A fitted model's guesses.

ML-r2SCAN+U run on Mn2(AsO4)Cl (P2_1/m, No. 11) finished: largest on-site spin moment (sphere-integrated) = 4.22 μB
ML-r2SCAN+U run on SrNbCo2F11 (P21/c) finished: largest on-site spin moment (sphere-integrated) = 2.65 μB
ML-r2SCAN+U run on CaCoGe2O6 (P2_1/c, No. 14) finished: largest on-site spin moment (sphere-integrated) = 2.65 μB
ML-r2SCAN run on TiV2Ni (P4mm) finished: largest on-site spin moment (sphere-integrated) = 1.06 μB
ML-r2SCAN run on Y2Ni3 (Immm, No. 71) finished: largest on-site spin moment (sphere-integrated) = 0.26 μB
ML-r2SCAN run on Mg3PuN4 (I4/mmm, No. 139) finished: largest on-site spin moment (sphere-integrated) = 2.07 μB
ML-r2SCAN run on VGa3Ni4Ir6Rh2 (Pnma, No. 62) finished: largest on-site spin moment (sphere-integrated) = 0.64 μB
ML-r2SCAN run on V5Ga3 (P6_3/mcm, No. 193) finished: largest on-site spin moment (sphere-integrated) = 1.35 μB
ML-r2SCAN+rVV10 run on CrSn2Sb2Te8 (C2/m, No. 12) finished: largest on-site spin moment (sphere-integrated) = 3.21 μB
ML-r2SCAN run on Nb2FeCoGe2C (Cm, No. 8) finished: largest on-site spin moment (sphere-integrated) = 1.99 μB
ML-r2SCAN run on Ni6NbAl3 (P2_1/m, No. 11) finished: largest on-site spin moment (sphere-integrated) = 0.36 μB
ML-r2SCAN run on Nb9Al3V4Pd14Pt6 (Cmmm) finished: largest on-site spin moment (sphere-integrated) = 1.63 μB
ML-r2SCAN run on Ta2MoSc6 (P6/mmm) finished: largest on-site spin moment (sphere-integrated) = 0.34 μB
ML-r2SCAN run on Ir3Te6S2 (R-3, No. 148) finished: largest on-site spin moment (sphere-integrated) = 0.29 μB
ML-r2SCAN run on MgAl2CrCo2Ir2 (P4/mmm, No. 123) finished: largest on-site spin moment (sphere-integrated) = 2.27 μB
ML-r2SCAN+rVV10 run on CeHIBr (P63mc) finished: largest on-site spin moment (sphere-integrated) = 0.96 μB
ML-r2SCAN run on LaCuRh4Er2 (R-3m, No. 166) (remark: 4f moments left out) finished: largest on-site spin moment (sphere-integrated) = 0.23 μB
ML-r2SCAN run on Ti5FeAg6 (P2/m, No. 10) finished: largest on-site spin moment (sphere-integrated) = 2.33 μB
ML-r2SCAN run on Fe4Ge3Al (Pm) finished: largest on-site spin moment (sphere-integrated) = 2.46 μB
ML-r2SCAN+U run on Sr2Cu2MgF12 (P-1) finished: largest on-site spin moment (sphere-integrated) = 1.21 μB
ML-r2SCAN run on ScRu6P4 (P-6m2, No. 187) finished: largest on-site spin moment (sphere-integrated) = 0.30 μB
ML-r2SCAN run on ScMgZrCu (P4mm, No. 99) finished: largest on-site spin moment (sphere-integrated) = 0.25 μB
ML-r2SCAN+rVV10 run on Gd4CoCl5 (P-1, No. 2) finished: largest on-site spin moment (sphere-integrated) = 7.09 μB
ML-r2SCAN+rVV10 run on Rb3NdU2Te6 (C2/m, No. 12) (remark: 4f moments left out) finished: largest on-site spin moment (sphere-integrated) = 2.79 μB
ML-r2SCAN run on Mn2RhGa (F-43m, No. 216) finished: largest on-site spin moment (sphere-integrated) = 3.78 μB
ML-r2SCAN run on MoB2O6 (Ibam) finished: largest on-site spin moment (sphere-integrated) = 0.64 μB
ML-r2SCAN+rVV10 run on Na2RuCl4F2 (C2/m, No. 12) finished: largest on-site spin moment (sphere-integrated) = 1.12 μB
ML-r2SCAN+U run on SrCo2P2O8 (I41cd) finished: largest on-site spin moment (sphere-integrated) = 2.54 μB
ML-r2SCAN+U run on K2Cu3CeF12 (R-3m, No. 166) finished: largest on-site spin moment (sphere-integrated) = 0.80 μB
ML-r2SCAN run on V3ZnNiPd4 (Pca2_1, No. 29) finished: largest on-site spin moment (sphere-integrated) = 1.51 μB
ML-r2SCAN+U run on Cs2RbUF8 (Pc, No. 7) finished: largest on-site spin moment (sphere-integrated) = 0.93 μB
ML-r2SCAN run on Pb2ScCr3Se8 (R-3m, No. 166) finished: largest on-site spin moment (sphere-integrated) = 2.96 μB